Si0.59375Ge0.40625–Si0.96875Ge0.03125 heterointerface, strained to Ge (110)
functional: ML-HSE06 with spin–orbit coupling
remark: this method failed a lab check
electron barrier from the first layer into the second: -0.2 eV

Zr12O13 (zirconium oxide) in P31m
functional: ML-DFT (r2SCAN)
shear modulus: 122 GPa

β-Al1.25In0.25Ga0.5O3–β-Al1.5In0.5O3 heterointerface, strained to β-Al1.25Ga0.75O3 (−201)
functional: an ML model of a dielectric-dependent hybrid with spin–orbit coupling
remark: this method failed a lab check
electron barrier from the first layer into the second: 0.2 eV

bilayer Li3TeO3(OH)
functional: ML-r²SCAN+rVV10
remark: this method failed a lab check
work of separation: 0.29 J/m²

BaCaAl4Cu2O10 in Pmc21
functional: ML-DFT (r2SCAN)
mean electron mass: 14 m_e

TlLu(SeO4)2 in P-3m1
functional: ML-DFT (r2SCAN)
hole mass: 6 m_e

Bi0.8W0.2O1.354N0.297 glass
functional: ML-r²SCAN with HSE06's shift
remark: a learned potential made the glass; this method failed a lab check
predicted Tauc gap: 2.9 eV

C14H20N2NaO2P in Cc
functional: ML-r²SCAN+rVV10
remark: without LO-TO splitting
top optical phonon: 3264 cm-1

CaCuO2 (calcium copper oxide) in R-3m, V(O)^0 center, oxygen-rich environment
functional: ML-r²SCAN+U
defect formation energy: 2.7 eV

carbon disulfide in P-3m1, V(S) center, at the chemical potential limit most favorable to the defect
functional: ML-r²SCAN+rVV10 with HSE06 band edges
remark: further charges may be stable
formation energy with Fermi level in mid gap: 1.1 eV

Cr3GeN in P-6
functional: ML-DFT (r2SCAN)
plasma frequency: 2.1 eV

amorphous Ga59Hf41 oxide
functional: ML-DFT (r2SCAN)
remark: a learned potential made the glass
static dielectric constant: 14

I4_1/amd Mg2NF(001)/Pbcn CaNb2O6(100)
functional: ML-r²SCAN+rVV10
remark: this method failed a lab check
work of separation: 1.1 J/m²

intermetallic ZnMo2Ag3 in Imm2
functional: ML-hybrid DFT (HSE06)
predicted band gap: 0.0 eV

amorphous Si59Mg41 oxynitride with 30% N
functional: ML-DFT (r2SCAN)
remark: a learned potential made the glass
static dielectric constant: 8

RbTlCr2O8 (rubidium thallium chromium oxide) in P-3
functional: ML-DFT (r2SCAN)
electronic permittivity: 3.5